Surrogate-model predictions

| Formula | Theory | Remark | Ideal work of separation (W_sep) [J/m²] |
|---|---|---|---|
| P4/mmm FeNi (100)/Pnma Sr2Sn (100) | ML-r²SCAN+rVV10 | this method failed a lab check: work of separation | 1.91 |
| Pm-3m TiRu (100)/Imm2 Cu2GeTe3 (010) | ML-r²SCAN+rVV10 | - | 2.63 |